Approximate values from a learned model for possibly hypothetical materials (not calculations):

Calculations on C10H12O4P (P2_1) with ML-r²SCAN+rVV10 yield an effective hole mass of 8.4 m0.
With ML-r2SCAN, we obtain for Hf3Be on amorphous HfO2 (remark: a learned potential made the glass) an unrelaxed work of separation of 3.87 J/m^2.
Calculations on a substitutional gallium impurity at the copper site (GaCu) in SnCdCu2Te3S (Cm) (in the growth that favours it most) with ML-r²SCAN+rVV10 with HSE06 band edges (remark: further charges may be stable) yield a defect formation energy E^f for a mid-gap Fermi level of 1.35 eV.
Calculations on a (001)-oriented InCoBa2N surface (P4/mmm) with ML-r2SCAN yield a γ_surf of 0.64 J/m^2.
With ML-r2SCAN, we obtain for a (110)-oriented Cd2BaSb2 surface (Pna2_1) an IP of 3.79 eV.
With ML-r2SCAN, we obtain for sulfur dissolved at low concentration in body-centered cubic vanadium a heat of solution ΔH_sol from the pure element of -1.46 eV.
With ML-r2SCAN, we obtain for CdZnIn4Se4S4 (F-43m) an effective hole mass of 1.10 m0.
Calculations on an Au(111) (Fm-3m)/MgSb2O6(001) (P4_2/mnm) stack with ML-r²SCAN+rVV10 with HSE06 band edges (remark: this method failed a lab check) yield an Ec − EF at the interface of 1.24 eV.
With ML-r²SCAN with HSE06 band edges, we obtain for Ni3Ga on a Si(111) substrate (remark: this method failed a lab check) an Ec − EF at the interface of 0.58 eV.
Calculations on Na4Co9RhSe9O2 (C2/c) with ML-r2SCAN yield a bulk modulus of 49.3 GPa.
With ML-r2SCAN, we obtain for WTiZrHf2C5 (P6_3mc) a formation enthalpy of -0.84 eV atom⁻¹.
With ML-HSE06+SOC, we obtain for In0.125Ga0.875As/InP on GaAs(001) (remark: this method failed a lab check) a conduction band offset (InP relative to In0.125Ga0.875As) of 0.00 eV.
With ML-HSE06+SOC, we obtain for the CdZnO (Cd content 12.5%)/In0.375Al0.1875Ga0.4375N interface (substrate: GaN(0001)) (remark: this method failed a lab check) a conduction band offset (In0.375Al0.1875Ga0.4375N relative to Cd0.125Zn0.875O) of -0.05 eV.
With ML-r2SCAN, we obtain for Fe solute in Ir at 500 K a ΔG_seg (bulk → GB) of -0.17 eV.
With ML-r²SCAN with hybrid band edges, we obtain for the a-Hf0.9Ga0.1O1.95/GaN interface (remark: a learned potential made the glass; this method failed a lab check) a conduction-band offset ΔEc (Hf0.9Ga0.1O1.95 minus GaN) of 1.82 eV.
With ML-HSE06, we obtain for Sc3Cu2SnP3 (Pnma) an estimated band gap Eg of 0.00 eV.
With ML-r²SCAN+rVV10 on a learned potential's paths, we obtain for Te migration by the interstitial mechanism in ScInTe3 (P3m1) (path: the easiest) a barrier height for migration of 0.29 eV.
Calculations on Cmcm HfSi2(010) on C2/c BiVO4(010) with ML-r²SCAN+rVV10 with HSE06 band edges (remark: this method failed a lab check) yield an Ec − EF at the interface of 0.28 eV.
With an ML model of a dielectric-dependent hybrid+SOC, we obtain for the PbZr0.25Sn0.75O3/CaSnO3 interface (substrate: SrTiO3(001)) (remark: this method failed a lab check) a conduction band offset (CaSnO3 relative to PbZr0.25Sn0.75O3) of 0.46 eV.
With ML-r2SCAN, we obtain for terbium(III) selenide (Tb2Se3) (Fddd) a CBM effective mass of 0.43 m0.
With ML-r2SCAN, we obtain for Sc3Gd13O24 (R-3) (at 300 K) a phonon thermal conductivity of the isotopically pure crystal of 7.0 W/(m·K).
Calculations on amorphous As46Ba17S37 with ML-r²SCAN with HSE06's shift (remark: a learned potential made the glass; this method failed a lab check) yield an estimated optical band gap Eg from the Tauc plot of 1.79 eV.
Calculations on the LaAl0.75Lu0.25O3/KNb0.5Sb0.5O3 interface (substrate: BaTiO3(001)) with an ML model of a dielectric-dependent hybrid+SOC (remark: this method failed a lab check) yield a valence band offset (LaAl0.75Lu0.25O3 relative to KNb0.5Sb0.5O3) of 0.48 eV.
With ML-r²SCAN+rVV10, we obtain for Ca2H14B2N2 (Amm2) an effective hole mass of 1.86 m0.